- cubic Cs$_{2}$O$_{6}$PoTe [Fm$\bar{3}$m, cubic], Te on the Po site (TePo): ML-DFT-HSE06 (remark: further charges may be stable) transition level ε(0/+) measured from the VBM 1.52 eV
- Zr3Ni2N5 [P63/mmc]: ML-DFT-r2SCAN formation energy from the elements -1.13 eV/atom